ML estimates for possibly hypothetical materials

Compound  Symmetry  Method  Remark  Result
Ba2SrLaSe4  I41/amd  ML-r²SCAN+rVV10  -  Drude plasma frequency 2.99 eV
MnPtZn4  P21/m  ML-r²SCAN  -  bulk modulus K 121 GPa
Gd2UO6  Immm  ML-HSE  -  predicted E_g 2.95 eV
TmIn3(111) (Pm-3m)/MgSiN2(100) (Pna2_1) contact  -  ML-r²SCAN+rVV10 with HSE06 band edges  this method failed a lab check; 4f levels left out  E_c − E_F at the interface 2.89 eV